Surrogate-model predictions

Mo(100) [Im-3m]/CsS(011) [Immm] interface
functional: estimated r²SCAN+rVV10
remark: this method failed a lab check: work of separation
separation work: 1.81 J/m2

YSi(010) [Cmcm]/Pt2B(0001) [P63/mmc] interface
functional: estimated r²SCAN+rVV10
separation work: 3.23 J/m2

CuAl(001) [C2/m]/ZrRh3(100) [Pm-3m] interface
functional: estimated r²SCAN+rVV10
separation work: 5.49 J/m2

Nb5Ge3(110) [I4/mcm]/CdSe(110) [F-43m] interface
functional: estimated r²SCAN+rVV10
remark: this method failed a lab check: work of separation
separation work: 1.99 J/m2

Pm-3m RuAl(110) on R-3m KErTe2(10-11)
functional: estimated r²SCAN+rVV10
remark: this method failed a lab check: work of separation
separation work: 0.92 J/m2

RuO2(101) [P42/mnm]/TaN(100) [Fm-3m] interface
functional: estimated r²SCAN+rVV10
separation work: 3.48 J/m2

Fm-3m HfN(100) on P213 FeSi(100)
functional: estimated r²SCAN+rVV10
remark: this method failed a lab check: work of separation
separation work: 4.04 J/m2

B-terminated HfB2(0001) with a Tl(0001) overlayer
functional: estimated r²SCAN+rVV10
remark: this method has passed no lab check, and failed one on pairs that react
ideal work of separation (W_sep): 1.94 J/m2

P4/mmm MnAl(001) on Pm-3m SrZrO3(110)
functional: estimated r²SCAN+rVV10
remark: this method failed a lab check: work of separation
separation work: 1.67 J/m2

P6/mmm MgB2(10-10) on C2/m BaBiO3(001)
functional: estimated r²SCAN+rVV10
remark: this method failed a lab check: work of separation
separation work: 3.29 J/m2

LaSn3(110) [Pm-3m]/PbTe(100) [Fm-3m] interface
functional: estimated r²SCAN+rVV10
remark: this method failed a lab check: work of separation
separation work: 0.84 J/m2

CeO2(110) with a Pb(001) overlayer
functional: estimated r²SCAN+rVV10
remark: this method failed a lab check: a work of adhesion's change between two substrates
ideal work of separation (W_sep): 0.8 J/m2

Pb(111) on Sb2O3(100) (valentinite structure)
functional: estimated r²SCAN+rVV10
remark: this method failed a lab check: a work of adhesion's change between two substrates
ideal work of separation (W_sep): 0.21 J/m2

F-43m AlAs(110) on I-42m Ag2ZnSnS4(103)
functional: estimated r²SCAN+rVV10
separation work: 1.07 J/m2

In(110) [I4/mmm]/CdS(10-10) [P63mc] interface
functional: estimated r²SCAN+rVV10
remark: this method failed a lab check: work of separation
separation work: 0.6 J/m2

Cs2HgO2(110) [I4/mmm]/Li2Te(111) [Fm-3m] interface
functional: estimated r²SCAN+rVV10
separation work: 0.67 J/m2

MoSi2(001) [I4/mmm]/Mo5Si3(110) [I4/mcm] interface
functional: estimated r²SCAN+rVV10
separation work: 3.69 J/m2

AuSn(0001) [P63/mmc]/TiB2(10-11) [P6/mmm] interface
functional: estimated r²SCAN+rVV10
separation work: 2.37 J/m2

LaRh2(100) [Fd-3m]/ZrC(100) [Fm-3m] interface
functional: estimated r²SCAN+rVV10
separation work: 2.49 J/m2

SrHfO3(010) [Pnma]/BaSnO3(100) [Pm-3m] interface
functional: estimated r²SCAN+rVV10
separation work: 3.13 J/m2

P3221 SiO2(10-10) on I4/mmm Ba2PbO4(110)
functional: estimated r²SCAN+rVV10
separation work: 3.2 J/m2

F-43m SiGe(110) on Fdd2 Au2O3(010)
functional: estimated r²SCAN+rVV10
separation work: 3.91 J/m2

Pm-3m Sc3InN(100) on F-43m ZnS(110)
functional: estimated r²SCAN+rVV10
remark: this method failed a lab check: work of separation
separation work: 1.53 J/m2

Pm-3n V3Sn(111) on Fd-3m NdMg2(111)
functional: estimated r²SCAN+rVV10
separation work: 2.86 J/m2